- interface of LaAl<sub>0.25</sub>Sc<sub>0.75</sub>O<sub>3</sub> with KTaO<sub>3</sub>, pseudomorphic on SrTiO<sub>3</sub>(001): an ML model of a dielectric-dependent hybrid + spin-orbit coupling (remark: this method failed a lab check) electron barrier from the first layer into the second -2.8 eV
- AgScS<sub>2</sub> (R-3m, #166), Ag interstitial (Ag<sub>i</sub>): ML-r²SCAN with HSE06 band edges (remark: further charges may be stable) transition level above valence band (+1/0) 2.1 eV